amorphous 86.7SiO$_{2}$-11.2TiO$_{2}$-2B$_{2}$O$_{3}$ (mol%)
functional: ML-r²SCAN+rVV10
remark: a learned potential made the glass
energy of formation from the elements: -2.99 eV/atom

amorphous Te₀.₅₉Al₀.₃₁Zn₀.₁O₁.₇₄₅
functional: ML-r²SCAN+rVV10
remark: a learned potential made the glass
energy of formation from the elements: -1.72 eV/atom

amorphous Hf₀.₅₃Al₀.₄₁Nb₀.₀₆O₁.₈₂₅
functional: ML-r²SCAN+rVV10
remark: a learned potential made the glass
energy of formation from the elements: -3.48 eV/atom

amorphous Hf₀.₅₃Ti₀.₁₉Si₀.₁₉Zr₀.₀₉O₂
functional: ML-r²SCAN+rVV10
remark: a learned potential made the glass
energy of formation from the elements: -3.49 eV/atom

amorphous Si₀.₆₆Na₀.₂₃P₀.₀₆Zr₀.₀₅O₁.₆₈₅
functional: ML-r²SCAN+rVV10
remark: a learned potential made the glass
energy of formation from the elements: -2.87 eV/atom

amorphous Si54N19H20Cr7 at 2.401 g/cm³
functional: ML-r²SCAN+rVV10
remark: a learned potential made the glass
energy of formation from the elements: -0.20 eV/atom

amorphous Al₁₄B₁₁Co₇₅
functional: ML-r²SCAN
remark: a learned potential made the glass
energy of formation from the elements: -0.02 eV/atom

amorphous Sb₈Se₂₈Si₄₃Te₂₁
functional: ML-r²SCAN+rVV10
remark: a learned potential made the glass
energy of formation from the elements: -0.10 eV/atom

amorphous Ti₀.₅₆Hf₀.₂₇Al₀.₁₇O₁.₉₁₅
functional: ML-r²SCAN+rVV10
remark: a learned potential made the glass
energy of formation from the elements: -3.41 eV/atom

amorphous Si₀.₇₄Zn₀.₂₆O₁.₇₄
functional: ML-r²SCAN+rVV10
remark: a learned potential made the glass
energy of formation from the elements: -2.68 eV/atom

amorphous Ti₀.₅₅Hf₀.₄₅O₂
functional: ML-r²SCAN+rVV10
remark: a learned potential made the glass
energy of formation from the elements: -3.50 eV/atom

amorphous Cu₄₇Mo₂₆Na₂₇
functional: ML-r²SCAN
remark: a learned potential made the glass
energy of formation from the elements: 0.34 eV/atom

amorphous Sc47Nb31Bi22 oxide
functional: ML-r²SCAN+rVV10
remark: a learned potential made the glass
energy of formation from the elements: -2.97 eV/atom

amorphous Nb50Ti25Zn17Si8 oxide
functional: ML-r²SCAN+rVV10
remark: a learned potential made the glass
energy of formation from the elements: -2.83 eV/atom

amorphous Mo₆₁Ni₁₃Ta₂₆
functional: ML-r²SCAN
remark: a learned potential made the glass
energy of formation from the elements: 0.20 eV/atom

amorphous In₂₁Ni₂₅Ta₅₄
functional: ML-r²SCAN
remark: a learned potential made the glass
energy of formation from the elements: 0.11 eV/atom